Estimated by a model fitted to DFT

Q: What does surrogate HSE06 give for interstitial H neighboring interstitial Cr in polar orthorhombic hafnia in Pca2$_1$?
A: The E$_b$ (positive means attraction) for Cr$_{i}^{1-}$ + H$_{i}^{1-}$ -> (Cr$_{i}$-H$_{i}$)$^{2-}$ is 0.3 eV.